These calculated values have been blurred a little, so none is exact.

The predicted intergranular segregation free energy for a solid solution of palladium in iridium at a temperature of 500 K, using approximate r²SCAN, is -0.6 eV.
Method: approximate r²SCAN; property: intergranular segregation free energy; structure: a solid solution of palladium in nickel at a temperature of 550 K; value: -0.55 eV.
At the approximate r²SCAN level, the intergranular segregation free energy for a solid solution of mercury in gold at a temperature of 650 K is -0.06 eV.
As for a solid solution of tellurium in palladium at a temperature of 700 K, the intergranular segregation free energy with approximate r²SCAN comes out at about -0.7 eV.
In approximate r²SCAN, the intergranular segregation free energy associated with a solid solution of sulfur in platinum at a temperature of 850 K is -1.16 eV.
Applied to Si in Ti at 400 K, approximate r²SCAN gives the intergranular segregation free energy as about -0.4 eV.
Turning to a solid solution of hydrogen in gold at a temperature of 500 K, the approximate r²SCAN intergranular segregation free energy amounts to about -0.17 eV.
Approximate r²SCAN | a solid solution of manganese in silver at a temperature of 450 K | intergranular segregation free energy | about -0.05 eV
